Surrogate-model predictions

* 4H-silicon carbide (P6₃mc), germanium on the silicon site neighboring lithium at an interstitial site: ML-HSE06 pairing energy (isolated defects minus complex) for (Ge_Si-Liᵢ)′ from Ge_Si× + Liᵢ′ 0.07 eV
* baddeleyite-type hafnium oxide, niobium on the hafnium site neighboring manganese at an interstitial site: ML-HSE06 (remark: shallow levels aren't counted) (+2/+1) thermodynamic transition level below the conduction band edge 2.55 eV
* hexagonal gallium nitride, silicon on the gallium site neighboring lithium at an interstitial site: estimated HSE06 pairing energy (isolated defects minus complex) for Fermi energy at the valence band edge -0.5 eV
* α-quartz silica, fluorine at an interstitial site neighboring the silicon self-interstitial: surrogate HSE06 pairing energy (isolated defects minus complex) for (Fᵢ-Siᵢ)′ from Fᵢ′ + Siᵢ× 0.91 eV